Estimated by a model fitted to DFT

When P4/nmm CuMnAs(100) on P63/mmc BN(0001) is calculated with ML-estimated r²SCAN+rVV10 (remark: this method failed a lab check: work of separation), the work of separation W_sep is 0.35 J/m^2.
When Cmcm YGe3(010) on Pnma ZrGe(110) is calculated with ML-estimated r²SCAN+rVV10, the work of separation W_sep is 2.37 J/m^2.
When LaP(100) covered by ScSb(100) is calculated with ML-estimated r²SCAN+rVV10 (remark: this method failed a lab check: work of separation), the work of separation W_sep is 1.55 J/m^2.
When NdAlO₃(0001) covered by MgF₂(101) is calculated with ML-estimated r²SCAN+rVV10, the work of separation W_sep is 1.52 J/m^2.
When TmMg(100) covered by MnAl(001) is calculated with ML-estimated r²SCAN+rVV10, the work of separation W_sep is 2.8 J/m^2.
We ran ML-estimated r²SCAN+rVV10 on Mo₂N(001) covered by NbB(001) and found that its work of separation W_sep is 4.08 J/m^2.
We ran ML-estimated r²SCAN+rVV10 on PrHg(110) covered by ThRh₃(100) and found that its work of separation W_sep is 3.69 J/m^2.
When rhombohedral MoS₂(0001) covered by Nb₅Si₃(101) is calculated with ML-estimated r²SCAN+rVV10 (remark: this method failed a lab check: work of separation), the work of separation W_sep is 1.29 J/m^2.
We ran ML-estimated r²SCAN+rVV10 on Pm-3m LiTl(100) on Fm-3m MgO(100) (remark: this method failed a lab check: work of separation) and found that its work of separation W_sep is 0.62 J/m^2.
When CuGaS₂(101) covered by YbIn(110) is calculated with ML-estimated r²SCAN+rVV10 (remark: this method failed a lab check: work of separation), the work of separation W_sep is 1.61 J/m^2.
When HfSi₂(001) covered by PdHg(101) is calculated with ML-estimated r²SCAN+rVV10, the work of separation W_sep is 2.37 J/m^2.
When MgAu(111) covered by ZrPtGe(100) is calculated with ML-estimated r²SCAN+rVV10, the work of separation W_sep is 2.71 J/m^2.